crystal  functional  remark  work of separation [J/m^2]
bilayer MoAg2Se4  ML-r2SCAN+rVV10  this method failed a lab check  0.290
two-layer Mg2Ga2Te5 slab  ML-r2SCAN+rVV10  this method failed a lab check  0.245
two-layer NbNi2Te2 slab  ML-r2SCAN+rVV10  this method failed a lab check  0.376
two-layer RuOI2 slab  ML-r2SCAN+rVV10  this method failed a lab check  0.290
bilayer VCl2  ML-r2SCAN+rVV10  this method failed a lab check  0.203
two-layer CdAsS slab  ML-r2SCAN+rVV10  this method failed a lab check  0.343
two-layer TlRe2O4F7 slab  ML-r2SCAN+rVV10  this method failed a lab check  0.295
two-layer Nb2CoS4 slab  ML-r2SCAN+rVV10  this method failed a lab check  0.379
two-layer MnTe2 slab  ML-r2SCAN+rVV10  this method failed a lab check  0.384
two-layer PtS3 slab  ML-r2SCAN+rVV10  this method failed a lab check  0.327
two-layer La2TeBr2 slab  ML-r2SCAN+rVV10  this method failed a lab check  0.212
two-layer AgC6N6H4O2 slab  ML-r2SCAN+rVV10  this method failed a lab check  0.257